# Output of a DFT surrogate for real and hypothetical materials (not simulated directly)

| compound | symmetry | functional | remark | result |
|---|---|---|---|---|
| Sr<sub>3</sub>CoInO<sub>6</sub> | R-3c | ML-r2SCAN+U | without LO-TO splitting | highest zone-center phonon 584 cm⁻¹ |
| Zn<sub>4</sub>Se<sub>3</sub>S | R3m | ML-r2SCAN and r2SCAN+rVV10 | - | static dielectric constant 9.1 |